crystal  space group  theory  remark  result
IrGe13Sn17P  Pm, #6  ML-DFT (r2SCAN)  -  plasma frequency 1.98 eV
film of CuPd(110) on SiC(10−10) (4H structure)  -  ML-r2SCAN+rVV10  this method failed a lab check  work of separation 3.16 J/m²